Estimates, from a fitted model

Working with the dysprosium manganese strontium oxide DyMn₀.₇₇Sr₀.₂₃O₃? Remember its ML-estimated volume modulus is 190 GPa.
Working with CsPrZnTe₂.₈₅Li₀.₁₅? Remember its ML-estimated band gap is 1.35 electron-volts.
Working with KBaO2? Remember its ML-estimated volume modulus is 46 GPa.
Working with Tm0.96Ho0.04VO4? Remember its ML-estimated band gap is 3.80 electron-volts.
Working with hexagonal rubidium potassium nickel chloride Rb₀.₉K₀.₁NiCl₃ (P6₃/mmc)? Remember its ML-estimated stiffness coefficient C33 is 54 GPa.
Working with Mg3BrN3? Remember its ML-estimated energy of formation is -0.83 eV/atom.
Working with the gadolinium lanthanum phosphide Gd₀.₈La₀.₂P₀.₉₄? Remember its ML-estimated elastic constant C12 is 33.7 GPa.
Working with Na8V2Mo3O15? Remember its ML-estimated volume modulus is 90 GPa.